Values estimated by a neural network (not first-principles results):

Crystal & Theory & Remark & Electron barrier from the first layer into the second [eV] \\
\hline
Ca₀.₅Pb₀.₅SnO₃/K₀.₅Na₀.₅TaO₃ heterostructure on a (001) LSAT substrate & an ML model of a dielectric-dependent hybrid + SOC & this method failed a lab check & -0.57 \\
BaTiO₃/K₀.₅Ag₀.₅Nb₀.₇₅Sb₀.₂₅O₃ heterostructure on a (001) LaScO₃ substrate & an ML model of a dielectric-dependent hybrid + SOC & this method failed a lab check & -0.32 \\